{"compound": "monoclinic dibarium trisilicate (Ba2Si3O8)", "space_group": "C2/m", "system": "(110) face", "method": "ML-DFT-r2SCAN", "position of filled surface states above the valence band edge [eV]": 0.30}
{"compound": "triclinic Pr2GeO4CN2", "space_group": "P-1", "system": "(100) face", "method": "ML-DFT-r2SCAN", "position of filled surface states above the valence band edge [eV]": 0.24}
{"compound": "monoclinic In2Nb3Ta3O18", "space_group": "Pm", "system": "(001) face", "method": "ML-DFT-r2SCAN", "position of filled surface states above the valence band edge [eV]": 0.39}
{"compound": "monoclinic Ga10Ba3SiO20", "space_group": "C2/m", "system": "(110) face", "method": "ML-DFT-r2SCAN", "position of filled surface states above the valence band edge [eV]": 0.7}
{"compound": "orthorhombic Sn4Rh2BaS6", "space_group": "Pbca", "system": "(100) face", "method": "ML-DFT-r2SCAN", "position of filled surface states above the valence band edge [eV]": 0.41}
{"compound": "triclinic C7H6CuPr2N4O7", "space_group": "P-1", "system": "(001) face", "method": "ML-r2SCAN+rVV10", "position of filled surface states above the valence band edge [eV]": 0.18}
{"compound": "Sr2LuTaO6", "space_group": "Imm2", "system": "(110) surface", "method": "ML-DFT-r2SCAN", "position of filled surface states above the valence band edge [eV]": 0.24}
{"compound": "tetragonal GaInZnTe4", "space_group": "I-4", "system": "(110) face", "method": "ML-r2SCAN+rVV10", "position of filled surface states above the valence band edge [eV]": 0.22}
{"compound": "BaAs2O6", "space_group": "Pmma", "system": "(001) surface", "method": "ML-DFT-r2SCAN", "position of filled surface states above the valence band edge [eV]": 0.22}
{"compound": "orthorhombic HgAg2GeS4", "space_group": "Pna21", "system": "(110) face", "method": "ML-DFT-r2SCAN", "position of filled surface states above the valence band edge [eV]": 0.33}
{"compound": "tetragonal NiMgK2F6", "space_group": "P4/mmm", "system": "(112) face", "method": "ML-r2SCAN+U", "position of filled surface states above the valence band edge [eV]": 0.53}
{"compound": "rhombohedral Ta2Ba3O8", "space_group": "R-3m", "system": "(10-14) face", "method": "ML-DFT-r2SCAN", "position of filled surface states above the valence band edge [eV]": 0.28}
{"compound": "cubic barium monosulfide (BaS)", "space_group": "Fm-3m", "system": "(110) face", "method": "ML-r2SCAN+rVV10", "position of filled surface states above the valence band edge [eV]": 0.48}
{"compound": "ScTa3N6", "space_group": "P21/m", "system": "(001) surface", "method": "ML-DFT-r2SCAN", "position of filled surface states above the valence band edge [eV]": 0.18}
{"compound": "cubic SnIn4S4", "space_group": "Pa-3", "system": "(110) face", "method": "ML-DFT-r2SCAN", "position of filled surface states above the valence band edge [eV]": 0.36}
{"compound": "monoclinic RhFe3Pa4O16", "space_group": "C2/m", "system": "(310) face", "method": "ML-r2SCAN+U", "position of filled surface states above the valence band edge [eV]": 0.23}
{"compound": "orthorhombic CoBa3Ge2O9", "space_group": "Cmcm", "system": "(010) face", "method": "ML-r2SCAN+U", "position of filled surface states above the valence band edge [eV]": 0.21}
{"compound": "BiTeO4", "space_group": "P2", "system": "(21-1) surface", "method": "ML-DFT-r2SCAN", "position of filled surface states above the valence band edge [eV]": 0.25}
{"compound": "monoclinic Ni2VO7P", "space_group": "Cm", "system": "(010) face", "method": "ML-DFT-r2SCAN", "position of filled surface states above the valence band edge [eV]": 0.19}
{"compound": "cubic MnMg15S16", "space_group": "Im-3m", "system": "(211) face", "method": "ML-DFT-r2SCAN", "position of filled surface states above the valence band edge [eV]": 0.24}
{"compound": "rhombohedral HfSrSi2O7", "space_group": "R3", "system": "(10-11) face", "method": "ML-DFT-r2SCAN", "position of filled surface states above the valence band edge [eV]": 1.1}
{"compound": "monoclinic C10H14N2O4", "space_group": "C2/c", "system": "(011) face", "method": "ML-DFT-r2SCAN", "position of filled surface states above the valence band edge [eV]": 0.26}
{"compound": "triclinic strontium carbonate (SrCO3)", "space_group": "P-1", "system": "(001) face", "method": "ML-DFT-r2SCAN", "position of filled surface states above the valence band edge [eV]": 0.27}
{"compound": "HgSO4", "space_group": "Pnma", "system": "(011) surface", "method": "ML-DFT-r2SCAN", "position of filled surface states above the valence band edge [eV]": 0.25}